# Output of a DFT surrogate for possibly hypothetical materials (not calculations)

cubic CaS (100) on cubic spinel ZnAl2S4 (110) by ML-r²SCAN+rVV10 (remark: this method failed a lab check) -> work of separation 0.39 J/m²
melt-quenched amorphous (SiO2)0.907(La2O3)0.093 by an ML model of a learned potential -> density 2.89 g/cm³
crystalline OsRh on amorphous Al2O3 with 4.5 O/nm² between them by ML-r²SCAN (remark: a learned potential made the glass) -> unrelaxed work of separation 1.44 J/m²
triclinic EuO8RbSe2 (space group No. 2) by ML-HSE06 with spin-orbit coupling where it matters, over all directions -> mean electron effective mass 19.4 m_e
monoclinic Cu2La2Li2O16Te3 (space group No. 11) by ML-HSE06 -> electronic permittivity 4.06
cubic cadmium(II) fluoride (space group No. 225), point defect Cd_{i}, in the growth that favours it most by ML-r²SCAN with HSE06 band edges (remark: further charges may be stable) -> formation energy with Fermi level in mid gap -1.07 eV
tetragonal GaTcZn (space group No. 139) by ML-HSE06 -> estimated band gap 0.00 eV
TiSi (space group Pnma), (310) surface by ML-r²SCAN -> work function 4.19 eV
Al(In) alloy at 650 K by ML-r²SCAN -> free energy of segregation to grain boundaries -0.50 eV
trigonal Ga3La2Sc4Si6 (space group No. 147), (0001) surface plane by ML-r²SCAN -> work function 3.58 eV
tetragonal Au4Bi3La15ScY (space group No. 99) by ML-r²SCAN -> shear modulus 21.0 GPa
amorphous As35Se12S53 by an ML model of a learned potential -> density 3.11 g/cm³